Estimates, from a fitted model

# ML-estimated Young's modulus [GPa]; ML-estimated formation enthalpy [eV/atom]
CaAl2Si3C5, 280 -0.33
Zr2V6Zn5Ga2, 200 -0.25
Ni2Cu2Al, 170 -0.28
NbGe4S4O, 50 -0.71
Mo5SiP2, 320 -0.49
YbPt2B2C, 210 -0.59
Ti0.65Nb0.35C, 500 -0.92
GaSbSe, 46 -0.49